Surrogate-model predictions for materials that may not exist (not first-principles results):

ML-r2SCAN run on Sr3Hf7CuPtF4 in P-3m1 finished: bandgap calculated with spin–orbit coupling (SOC) = 0.00 eV
ML-HSE06 run on Ac2MgO6 in Pbcn finished: bandgap calculated with spin–orbit coupling (SOC) = 4.54 eV
ML-GW (G0W0 from r²SCAN) run on MgZr2O5 in Cmcm finished: bandgap calculated with spin–orbit coupling (SOC) = 7.03 eV
ML-r2SCAN run on Li2MgSnS4 in P-42m finished: bandgap calculated with spin–orbit coupling (SOC) = 2.64 eV